Neural-network predictions for known or invented materials (not first-principles results)

| Compound | Method | n-type Schottky barrier [eV] |
|---|---|---|
| RuAl(110) deposited on α-cristobalite-type SiO2(001) | ML-r2SCAN+rVV10 with HSE06 band edges | 3.33 |